Surrogate-model predictions

| compound | theory | remark | work of separation W_sep [J m⁻²] |
|---|---|---|---|
| Pm-3n V3Sb(110) on Im-3m W(110) | estimated r2SCAN+rVV10 | - | 6.04 |
| niobium tetratelluride (100) on tantalum arsenide (001) | estimated r2SCAN+rVV10 | - | 2.07 |
| iridium triarsenide (100) on lead tetrafluoride (001) | estimated r2SCAN+rVV10 | - | 1.94 |
| IrGe(101) on bismuth trifluoride (010) | estimated r2SCAN+rVV10 | this method failed a lab check: work of separation | 0.38 |
| pentatitanium trisilicide (10-10) on TbNiSb(110) | estimated r2SCAN+rVV10 | this method failed a lab check: work of separation | 2.92 |
| C2/m Ga2O3(100) on P3121 Te(10-10) | estimated r2SCAN+rVV10 | - | 0.34 |
| I4/mmm Gd2BiO2(001) on Fm-3m Co2FeAl(110) | estimated r2SCAN+rVV10 | - | 2.83 |
| MgB-terminated aluminium diboride-structured magnesium diboride (10−14)–cerium(111) interface | estimated r2SCAN+rVV10 | this method has passed no lab check, and failed one on pairs that react | 2.92 |
| trititanium aluminide (0001) on Co2MnAl(110) | estimated r2SCAN+rVV10 | - | 4.46 |
| hexagonal niobium nitride (10-11) on titanium monoxide (20-1) | estimated r2SCAN+rVV10 | - | 2.75 |
| dinickel germanide (101) on magnesium fluoride (101) | estimated r2SCAN+rVV10 | this method failed a lab check: work of separation | 0.46 |
| gallium(II) sulfide (0001) on chromium triiodide (0001) | estimated r2SCAN+rVV10 | - | 0.21 |
| YNi2(110) on Lu2WO6(001) | estimated r2SCAN+rVV10 | this method failed a lab check: work of separation | 2.75 |
| Fm-3m Co(110) on P3121 GeO2(01-11) | estimated r2SCAN+rVV10 | this method failed a lab check: work of separation | 1.9 |
| praseodymium dihydride (111) on zirconium monogermanide (010) | estimated r2SCAN+rVV10 | - | 1.81 |
| Ti3InN(100) on silver gallium sulfide (101) | estimated r2SCAN+rVV10 | this method failed a lab check: work of separation | 2.39 |
| sodium telluride (110) on ruthenium diantimonide (110) | estimated r2SCAN+rVV10 | - | 0.51 |
| tantalum monoboride (010) on tetragonal zirconia(001) | estimated r2SCAN+rVV10 | this method failed a lab check: work of separation | 2.99 |
| niobium diantimonide (10-1) on pentavanadium trisilicide (100) | estimated r2SCAN+rVV10 | - | 2.71 |
| YCu5(10-10) on PdHg(101) | estimated r2SCAN+rVV10 | - | 2.61 |
| lanthanum gallate (001) on bismuth metasilicate (110) | estimated r2SCAN+rVV10 | - | 1.37 |
| palladium(100) on trigonal lanthanum oxide (01-11) | estimated r2SCAN+rVV10 | this method failed a lab check: work of separation | 1.33 |
| hafnium germanate (001) on rubidium chloride (100) | estimated r2SCAN+rVV10 | - | 0.37 |
| TmMg(100) on Ti2AlC(0001) | estimated r2SCAN+rVV10 | - | 2.97 |
| ScPt3(100) on rubidium chloride (110) | estimated r2SCAN+rVV10 | this method failed a lab check: work of separation | 0.5 |
| osmium(10-10) on tetragonal barium titanate (100) | estimated r2SCAN+rVV10 | this method failed a lab check: work of separation | 2.69 |
| lanthanum fluorosulfide (001) on SrAgP(10-10) | estimated r2SCAN+rVV10 | - | 0.54 |
| triiron aluminide (110) on copper(110) | estimated r2SCAN+rVV10 | - | 3.45 |
| titanium trialuminide (101) on cadmium bromide (0001) | estimated r2SCAN+rVV10 | this method failed a lab check: work of separation | 0.38 |
| AuZn(110) on aluminum phosphide (110) | estimated r2SCAN+rVV10 | this method failed a lab check: work of separation | 1.45 |
| Ti5Al2C3(0001) on TiRe(100) | estimated r2SCAN+rVV10 | - | 5.11 |
| holmium(10-10) on Cs2P3(001) | estimated r2SCAN+rVV10 | this method failed a lab check: work of separation | 0.47 |